| Formula | Symmetry | Method | Remark | Result |
|---|---|---|---|---|
| cubic CaF₂(111)/hexagonal Ba₄Ta₂O₉(101̄0) | - | ML-r2SCAN+rVV10 | this method failed a lab check | work of separation W_sep 0.43 J/m2 |
| amorphous V0.6Ti0.4O2.3 on 4H-SiC | - | ML-r2SCAN with hybrid band edges | a learned potential made the glass; this method failed a lab check | electron injection barrier -0.27 eV |
| amorphous tantalum niobium silicon oxide (Nb/(Ta+Nb+Si) = 0.41, Si/(Ta+Nb+Si) = 0.09) | - | ML-DFT-r2SCAN | a learned potential made the glass | static k value 18.3 |
| Ag₂MgSnTeS₃ | No. 8 | ML-DFT-r2SCAN | without LO-TO splitting | highest-frequency Γ mode without LO–TO splitting 348 cm⁻¹ |
| K₃Y₃SnS₈ | No. 1 | ML-r2SCAN+rVV10 | - | hole mass 1.57 m0 |
| amorphous Lu-Co (35 at.% Co, balance Lu) | - | ML-DFT-r2SCAN | a learned potential made the glass | formation energy -0.09 eV atom⁻¹ |
| Pm-3m BaZrO3(110) on Pm-3m Ca3SnO(110) | - | ML-r2SCAN+rVV10 with HSE06 band edges | - | valence band discontinuity ΔEv (positive if higher in BaZrO₃) -4.93 eV |
| cubic FeRh(110)/monoclinic HfZrO₄(001) [ferroelectric hafnia (100)] Schottky contact | - | ML-r2SCAN+rVV10 with HSE06 band edges | this method failed a lab check | ΦBn 1.75 eV |